ML estimates for possibly hypothetical materials.

ML-r2SCAN+rVV10 gives the In_Sr + Sr_In antisite pair in Sr11InSb9 (Iba2, no. 45) (charge: 0) a formation energy of a pair of neighbouring anti-site defects of 1.84 eV.